Output of a DFT surrogate for real and hypothetical materials (not first-principles results):

1. MgCrV2N4 [Cmcm]: ML-HSE06 estimated bandgap 0.00 eV
2. monolayer WSe2 on PtTe: ML-r2SCAN+rVV10 with HSE06 band edges (remark: this method failed a lab check) n-type Schottky barrier 1.25 eV
3. Ga4SbAs3 [P-43m], Mo substituting for As (MoAs), in the growth that favours it most: ML-r2SCAN+rVV10 with HSE06 band edges (remark: further charges may be stable) formation energy (EF = Eg/2) 2.84 eV
4. Zr6Ga5Al [Cmmm]: ML-r2SCAN bulk modulus B0 115 GPa
5. melt-quenched amorphous 87.2SiO2·6.4Al2O3·6.4TiO2: an ML model of a learned potential mass density ρm 2.22 g/cm3
6. Re(0001) coating on Al-terminated 211 MAX-type Ti2AlN(0001): ML-r2SCAN+rVV10 (remark: this method failed a lab check) work of separation W_sep 4.34 J/m²
7. Cu3Au(111) on ZrO2(210) (polar orthorhombic hafnia structure): ML-r2SCAN+rVV10 with HSE06 band edges n-type Schottky barrier 2.23 eV
8. calcium diazenide (CaN2) [I4/mmm]: ML-r2SCAN estimated bandgap 0.00 eV